Surrogate-model predictions

When AuZn(100) (Pm-3m) on top of Bi4Se3(0001) (R-3m) is calculated with ML-estimated r²SCAN+rVV10, the work of separation is 0.87 J/m².
When SrSn2As2(0001) (R-3m) on top of B13C2(0001) (R-3m) is calculated with ML-estimated r²SCAN+rVV10, the work of separation is 1.41 J/m².
When BN(110) (F-43m) on top of Ag3AsSe3(11-20) (R3c) is calculated with ML-estimated r²SCAN+rVV10, the work of separation is 0.4 J/m².
When Pt2Si(101) (I4/mmm) on top of Ge2ON2(010) (Cmc21) is calculated with ML-estimated r²SCAN+rVV10 (remark: this method failed a lab check: work of separation), the work of separation is 1.95 J/m².
When Pm-3m RuAl(111) on Fm-3m Cs2PbCl6(110) is calculated with ML-estimated r²SCAN+rVV10 (remark: this method failed a lab check: work of separation), the work of separation is 1.63 J/m².
We ran ML-estimated r²SCAN+rVV10 on P4/mbm Hf3Si2(100) on Pm-3m MgAu(110) and found that its work of separation is 2.4 J/m².
When WSi-terminated W5Si3(110) covered by Nb(110) is calculated with ML-estimated r²SCAN+rVV10 (remark: this method has passed no lab check, and failed one on pairs that react), the work of separation is 4.77 J/m².
We ran ML-estimated r²SCAN+rVV10 on Mo2N(100) covered by Pd(111) (remark: this method has passed no lab check, and failed one on pairs that react) and found that its work of separation is 3.71 J/m².
We ran ML-estimated r²SCAN+rVV10 on HoTl(110) (Pm-3m) on top of ZnSe2(110) (Pa-3) (remark: this method failed a lab check: work of separation) and found that its work of separation is 2.68 J/m².
When HfSi2(111) covered by Hf(0001) is calculated with ML-estimated r²SCAN+rVV10 (remark: this method has passed no lab check, and failed one on pairs that react), the work of separation is 4.14 J/m².
We ran ML-estimated r²SCAN+rVV10 on Mo2N(101) (I41/amd) on top of Cr2AlC(0001) (P63/mmc) and found that its work of separation is 5.27 J/m².
When YCuO2(10-10) (P63/mmc) on top of LiCl(100) (Fm-3m) is calculated with ML-estimated r²SCAN+rVV10, the work of separation is 0.92 J/m².
When NbGa3(001) (I4/mmm) on top of NaLuS2(10-14) (R-3m) is calculated with ML-estimated r²SCAN+rVV10 (remark: this method failed a lab check: work of separation), the work of separation is 1.47 J/m².
We ran ML-estimated r²SCAN+rVV10 on Ga(010) on C-ended WC(0001) (tungsten carbide structure) (remark: this method has passed no lab check, and failed one on pairs that react) and found that its work of separation is 3.62 J/m².
We ran ML-estimated r²SCAN+rVV10 on Pd3Sn(110) (Pm-3m) on top of Nb(110) (Im-3m) and found that its work of separation is 4.01 J/m².
When W(110) (Im-3m) on top of Pd3B(010) (Pnma) is calculated with ML-estimated r²SCAN+rVV10, the work of separation is 4.23 J/m².
When β-silicon nitride-structured Si3N4(10−10) covered by Cd(0001) is calculated with ML-estimated r²SCAN+rVV10 (remark: this method failed its lab check), the work of separation is 0.77 J/m².
When LaCu2(0001) (P6/mmm) on top of RbSmS2(10-11) (R-3m) is calculated with ML-estimated r²SCAN+rVV10 (remark: this method failed a lab check: work of separation), the work of separation is 1.32 J/m².
We ran ML-estimated r²SCAN+rVV10 on F-43m GaAs(110) on Fm-3m Rb2PbCl6(110) and found that its work of separation is 0.81 J/m².
We ran ML-estimated r²SCAN+rVV10 on Gd2BiO2(001) (I4/mmm) on top of ZrSi(010) (Cmcm) and found that its work of separation is 2.24 J/m².
When P-3m1 Sb2Te(0001) on R-3m Bi2Te3(0001) is calculated with ML-estimated r²SCAN+rVV10 (remark: this method failed a lab check: work of separation), the work of separation is 0.37 J/m².
We ran ML-estimated r²SCAN+rVV10 on YIr2(100) (Fd-3m) on top of KF(100) (Fm-3m) (remark: this method failed a lab check: work of separation) and found that its work of separation is 0.8 J/m².
We ran ML-estimated r²SCAN+rVV10 on Cmce CoGe2(110) on P-3m1 TiS2(0001) (remark: this method failed a lab check: work of separation) and found that its work of separation is 1.25 J/m².
When Fm-3m Al(111) on I4/mcm CuAl2(211) is calculated with ML-estimated r²SCAN+rVV10, the work of separation is 2.15 J/m².